Learned estimates of DFT results for known or invented materials

We ran ML-r2SCAN meta-GGA on Pb3Zn on amorphous ZrO2 (remark: a learned potential made the glass) and found that its work of adhesion Wad for rigid separation is 0.29 J/m2.